Rough figures, taken from calculations and perturbed at random

HfO2 (Pca21), Hf vacancy / approximate HSE06 (remark: the host may rearrange around v_Hf(-1); v_Hf can rearrange into a lower defect) / location of ε(-1/-2) above the valence band edge 1.82 eV
HfZrO4 (Pc), nearest-neighbour pair of one F atom in place of a host O atom and Al occupying one Zr site, an ordered alloy / approximate HSE06 / thermodynamic -1/-2 level above the valence band 5.63 eV